Fe6IrAl (Pm-3), (201) surface by ML-r2SCAN -> WF 4.49 eV